# Neural-network predictions for real and hypothetical materials

Calculations on Ca4P3Te [P-6m2, hexagonal] with ML-r2SCAN meta-GGA yield a magnetization M of 0.000 μB/atom.